the AlxGa1−xSb (x = 0.9375)–In0.25Ga0.75As0.4375Sb0.5625 heterointerface, strained to GaAs (001) was studied in ML-HSE06 + spin-orbit coupling (remark: this method failed a lab check), where its ΔE_c (In0.25Ga0.75As0.4375Sb0.5625 relative to Al0.9375Ga0.0625Sb) equals 0.07 eV. Within ML-HSE06 + spin-orbit coupling, the CdSe1−xTex (x = 0.6875)–AlSb heterointerface, strained to In0.5Al0.5Sb (110) (remark: this method failed a lab check) is found to have a ΔE_c (AlSb relative to CdSe0.3125Te0.6875) of 0.82 eV. Within ML-HSE06 + spin-orbit coupling, the AlxGa1−xAs (x = 0.8125)–Al0.6875Ga0.3125As0.75Sb0.25 heterointerface, strained to InP (001) (remark: this method failed a lab check) is found to have a ΔE_c (Al0.6875Ga0.3125As0.75Sb0.25 relative to Al0.8125Ga0.1875As) of 0.19 eV. Al0.75Ga0.25As/In0.375Al0.0625Ga0.5625P on AlP0.75Sb0.25(001) was studied in ML-HSE06 + spin-orbit coupling (remark: this method failed a lab check), where its ΔE_c (In0.375Al0.0625Ga0.5625P relative to Al0.75Ga0.25As) equals 0.06 eV. Within ML-HSE06 + spin-orbit coupling, In0.4375Ga0.5625As0.0625P0.9375/In0.6875Ga0.3125P on GaAs(001) (remark: this method failed a lab check) is found to have a ΔE_c (In0.6875Ga0.3125P relative to In0.4375Ga0.5625As0.0625P0.9375) of -0.19 eV. Within ML-HSE06 + spin-orbit coupling, the InxGa1−xAs (x = 0.9375)–GaAs1−xSbx (x = 0.1875) heterointerface, strained to InP (001) (remark: this method failed a lab check) is found to have a ΔE_c (GaAs0.8125Sb0.1875 relative to In0.9375Ga0.0625As) of 0.39 eV. the AlxGa1−xSb (x = 0.1875)–Al0.75Ga0.25As0.375Sb0.625 heterointerface, strained to GaSb (001) was studied in ML-HSE06 + spin-orbit coupling (remark: this method failed a lab check), where its ΔE_c (Al0.75Ga0.25As0.375Sb0.625 relative to Al0.1875Ga0.8125Sb) equals 0.11 eV. Within ML-HSE06 + spin-orbit coupling, Si0.59375Ge0.40625/Al0.8125Ga0.1875As0.5625P0.4375 on Ge(001) (remark: this method failed a lab check) is found to have a ΔE_c (Al0.8125Ga0.1875As0.5625P0.4375 relative to Si0.59375Ge0.40625) of 0.24 eV. the InxGa1−xP (x = 0.4375)–GaP heterointerface, strained to GaAs (001) was studied in ML-HSE06 + spin-orbit coupling (remark: this method failed a lab check), where its ΔE_c (GaP relative to In0.4375Ga0.5625P) equals -0.18 eV. Within ML-HSE06 + spin-orbit coupling, In0.8125Ga0.1875As/In0.5Al0.5As0.8125P0.1875 on In0.75Al0.25As(001) (remark: this method failed a lab check) is found to have a ΔE_c (In0.5Al0.5As0.8125P0.1875 relative to In0.8125Ga0.1875As) of 0.71 eV. Within ML-HSE06 + spin-orbit coupling, the In0.8125Al0.125Ga0.0625As–Al0.75Ga0.25As0.25Sb0.75 heterointerface, strained to Al0.625Ga0.375Sb (001) (remark: this method failed a lab check) is found to have a ΔE_c (Al0.75Ga0.25As0.25Sb0.75 relative to In0.8125Al0.125Ga0.0625As) of 1.11 eV. Within ML-HSE06 + spin-orbit coupling, the InxGa1−xSb (x = 0.4375)–In0.5625Ga0.4375As0.8125Sb0.1875 heterointerface, strained to In0.125Al0.875Sb (001) (remark: this method failed a lab check) is found to have a ΔE_c (In0.5625Ga0.4375As0.8125Sb0.1875 relative to In0.4375Ga0.5625Sb) of -0.65 eV.